Estimated by a model fitted to DFT

| compound | symmetry | case | method | result |
|---|---|---|---|---|
| romarchite (tin(II) oxide) | - | Fe–Zr complex (Fe_{i}–Zr_{Sn}) | ML-estimated HSE06 | binding energy of the complex (neutral defects, positive if bound) 0.21 eV |
| rutile tin(IV) oxide | P4_2/mnm | Be–P complex (Be_{i}–P_{Sn}) | ML-HSE06 | binding energy of the complex (neutral defects, positive if bound) 0.27 eV |
| zinc-blende GaAs | F-43m | Mn on Ga's site next to a vacancy of Ga | estimated HSE06 | binding energy of the complex (Mn_{Ga}^× + V_{Ga}′ -> (Mn_{Ga}-V_{Ga})′, positive if bound) 0.37 eV |
| AlN (aluminium nitride) | - | Ti–As complex (TiAl–AsN) | ML-estimated HSE06 | binding energy of the complex (As_{N}^× + Ti_{Al}′ -> (As_{N}-Ti_{Al})′, positive if bound) 0.68 eV |
| monoclinic ZrO2 | P21/c | Fe on Zr's site next to Li on Zr's site | ML-predicted HSE06 | binding energy of the complex (neutral defects, positive if bound) 0.69 eV |
| beta-Ga2O3 | C2/m | Mn on Ga's site next to interstitial O | ML-estimated HSE06 | binding energy of the complex (Mn_{Ga}^•• + O_{i}^• -> (Mn_{Ga}-O_{i})^•••, positive if bound) -0.47 eV |
| HfZrO4 (hafnium zirconate) | Pc | vacancy–Li complex (VO–LiHf), an ordered alloy | surrogate HSE06 | binding energy of the complex (Li_{Hf}^× + V_{O}^•• -> (Li_{Hf}-V_{O})^••, positive if bound) 1.28 eV |
| GaN (gallium mononitride) | - | Cl–O complex (Cl_{i}–O_{N}) | estimated HSE06 | binding energy of the complex (neutral defects, positive if bound) 1.93 eV |
| Ge (germanium) | - | complex of an interstitial vanadium atom and a substitutional Ag impurity | ML-HSE06 | binding energy of the complex (Ag_{Ge}′ + vanadium_{i}^•• -> (Ag_{Ge}-vanadium_{i})^•, positive if bound) 1.37 eV |
| 2H-tungsten(IV) selenide | - | Sr–As complex (SrW–AsW) | ML-HSE06 | binding energy of the complex (neutral defects, positive if bound) 0.91 eV |
| ZnO (zinc monoxide) | - | Zr–Ca complex (ZrZn–CaZn) | ML-predicted HSE06 | binding energy of the complex (neutral defects, positive if bound) 0.11 eV |
| InGaZnO4 (indium gallium zinc oxide) | P2/m | complex of an interstitial vanadium atom and Zn-site Ta, an ordered alloy | ML-predicted HSE06 | binding energy of the complex (Ta_{Zn}^••• + vanadium_{i}^••• -> (Ta_{Zn}-vanadium_{i})^••••••, positive if bound) -1.99 eV |